According to ML-r2SCAN meta-GGA, Ir$_{2}$CuAl$_{8}$ (#71) has a localised surface plasmon Q factor (−ε$_{1}$/ε$_{2}$) for 633 nm light of 0.02. According to ML-r2SCAN meta-GGA, LaSiF (#129) has a localised surface plasmon Q factor (−ε$_{1}$/ε$_{2}$) for 633 nm light of 0.02. At the ML-r2SCAN meta-GGA level, TiNb$_{2}$S$_{9}$ (#11) shows a localised surface plasmon Q factor (−ε$_{1}$/ε$_{2}$) for 633 nm light of 0.00. At the ML-r2SCAN meta-GGA level, BaNiIn$_{6}$ (#123) shows a localised surface plasmon Q factor (−ε$_{1}$/ε$_{2}$) for 633 nm light of 0.07. According to ML-r2SCAN meta-GGA, La3Pd8Ti (R3m) has a localised surface plasmon Q factor (−ε$_{1}$/ε$_{2}$) for 633 nm light of 0.03. At the ML-r2SCAN meta-GGA level, CaCuTe2S2N2 (I-42m) shows a localised surface plasmon Q factor (−ε$_{1}$/ε$_{2}$) for 633 nm light of 0.19. According to ML-r2SCAN meta-GGA, Al$_{2}$Ga$_{3}$Fe$_{4}$Sn$_{6}$Ir$_{3}$ (#13) has a localised surface plasmon Q factor (−ε$_{1}$/ε$_{2}$) for 633 nm light of 0.00. At the ML-r2SCAN meta-GGA level, SiPd$_{2}$Pt$_{3}$ (#12) shows a localised surface plasmon Q factor (−ε$_{1}$/ε$_{2}$) for 633 nm light of 0.46. At the ML-r2SCAN meta-GGA level, AlZnGa$_{2}$Pt$_{2}$Au$_{6}$ (#65) shows a localised surface plasmon Q factor (−ε$_{1}$/ε$_{2}$) for 633 nm light of 0.66. At the ML-r2SCAN meta-GGA level, Ba$_{2}$Pd$_{4}$GaGe$_{3}$ (#115) shows a localised surface plasmon Q factor (−ε$_{1}$/ε$_{2}$) for 633 nm light of 0.84. According to ML-r2SCAN meta-GGA, Zr5Np2UMo2C9 (C2/m) has a localised surface plasmon Q factor (−ε$_{1}$/ε$_{2}$) for 633 nm light of 0.00. According to ML-r2SCAN meta-GGA, Y$_{2}$Pd$_{4}$AuGa$_{3}$ (#115) has a localised surface plasmon Q factor (−ε$_{1}$/ε$_{2}$) for 633 nm light of 0.82. At the ML-r2SCAN meta-GGA level, Ca$_{8}$MnZn$_{3}$Cu$_{4}$Pd$_{2}$ (#123) shows a localised surface plasmon Q factor (−ε$_{1}$/ε$_{2}$) for 633 nm light of 1.04. According to ML-r2SCAN meta-GGA, Sr$_{2}$AuSn$_{3}$ (#69) has a localised surface plasmon Q factor (−ε$_{1}$/ε$_{2}$) for 633 nm light of 0.00. At the ML-r2SCAN meta-GGA level, BaScLa$_{2}$Ru (#123) shows a localised surface plasmon Q factor (−ε$_{1}$/ε$_{2}$) for 633 nm light of 0.06. According to ML-r2SCAN meta-GGA, Ti$_{3}$Cr$_{12}$SnGe$_{2}$ (#47) has a localised surface plasmon Q factor (−ε$_{1}$/ε$_{2}$) for 633 nm light of 0.00. According to ML-r2SCAN meta-GGA, Y$_{6}$Mg$_{9}$Pd$_{2}$Au$_{4}$ (#140) has a localised surface plasmon Q factor (−ε$_{1}$/ε$_{2}$) for 633 nm light of 0.68. At the ML-r2SCAN meta-GGA level, ZnLaInCu (#216) shows a localised surface plasmon Q factor (−ε$_{1}$/ε$_{2}$) for 633 nm light of 0.57. At the ML-r2SCAN meta-GGA level, La$_{2}$Ni$_{4}$Ge$_{3}$Sb (#115) shows a localised surface plasmon Q factor (−ε$_{1}$/ε$_{2}$) for 633 nm light of 0.06. According to ML-r2SCAN meta-GGA, Sr2Au4GaSn3 (P-4m2) has a localised surface plasmon Q factor (−ε$_{1}$/ε$_{2}$) for 633 nm light of 0.42. At the ML-r2SCAN meta-GGA level, Hf$_{4}$C$_{2}$SSe (#187) shows a localised surface plasmon Q factor (−ε$_{1}$/ε$_{2}$) for 633 nm light of 0.22. At the ML-r²SCAN+rVV10 level, Sn$_{5}$AsTe$_{4}$ (#44) shows a localised surface plasmon Q factor (−ε$_{1}$/ε$_{2}$) for 633 nm light of 0.32. According to ML-r2SCAN meta-GGA, La$_{3}$Ni$_{2}$Rh$_{15}$ (#166) has a localised surface plasmon Q factor (−ε$_{1}$/ε$_{2}$) for 633 nm light of 0.45. At the ML-r2SCAN meta-GGA level, La$_{5}$In$_{4}$GaSi$_{3}$Au$_{3}$ (#123) shows a localised surface plasmon Q factor (−ε$_{1}$/ε$_{2}$) for 633 nm light of 0.15.